Surrogate-model predictions

{"formula": "Sc2O3", "sg": "Ia-3", "case": "Cu on interstitial sites with charge +1, bixbyite", "xc": "ML-predicted HSE06", "energy barrier for diffusion (excluding formation) [eV]": 0.72}
{"formula": "La2O3", "sg": "P-3m1", "case": "0 state of vacancy-mediated Te_O (V_O partner), hexagonal", "xc": "surrogate HSE06", "migration enthalpy [eV]": 3.3}
{"formula": "monoclinic HfO2", "case": "Se_int with charge 0", "xc": "surrogate r2SCAN", "migration barrier [eV]": 2.06}
{"formula": "MgO", "sg": "Fm-3m", "case": "vacancy-mediated yttrium diffusion, rock-salt, on Mg's site, paired with a vacancy of Mg, charge -1", "xc": "surrogate HSE06", "migration barrier [eV]": 2.83}
{"formula": "monoclinic zirconia", "case": "diffusion of interstitial vanadium, +5 charge state", "xc": "estimated r2SCAN", "migration barrier [eV]": 2}
{"formula": "ZnS", "case": "mobile interstitial W with charge +6, zinc-blende", "xc": "ML-estimated r2SCAN", "energy barrier for diffusion (excluding formation) [eV]": 2.01}
{"formula": "Ge", "case": "-1 state of Ge-site K with an adjacent Ge vacancy, diamond-cubic", "xc": "estimated r2SCAN", "kinetic barrier to long-range diffusion [eV]": 2.03}
{"formula": "WS2", "sg": "P63/mmc", "case": "Br interstitial [-1], bulk 2H", "xc": "estimated HSE06", "energy barrier for diffusion (excluding formation) [eV]": 0.98}
{"formula": "ZnSe", "case": "+1 state of Mo(i), zinc-blende", "xc": "ML-predicted HSE06", "migration barrier [eV]": 0.98}
{"formula": "GeO2", "case": "+2 state of Pd interstitial, rutile", "xc": "ML-estimated r2SCAN", "migration energy [eV]": 0.92}
{"formula": "HfSiO4", "sg": "I41/amd", "case": "+3 state of Mo interstitial, zircon-type", "xc": "ML-predicted HSE06", "migration energy [eV]": 1.11}
{"formula": "zinc-blende BAs", "case": "Sb(i)(-1)", "xc": "estimated HSE06", "migration enthalpy [eV]": 1.68}
{"formula": "zinc-blende GaSb", "case": "+2 state of Zr atom at an interstitial site", "xc": "ML-r2SCAN", "diffusion barrier [eV]": 1.52}
{"formula": "InP", "case": "+1 state of the Sc interstitial, zinc-blende", "xc": "ML-predicted r2SCAN", "migration barrier [eV]": 1.22}
{"formula": "α-Al2O3", "case": "Ag_Al-V_Al pair, q = -5", "xc": "ML-estimated HSE06", "migration barrier [eV]": 2.33}
{"formula": "AlN", "sg": "P63mc", "case": "Hf_Al bound to a nearest-neighbour Al vacancy [-2], wurtzite", "xc": "surrogate r2SCAN", "migration barrier [eV]": 2.81}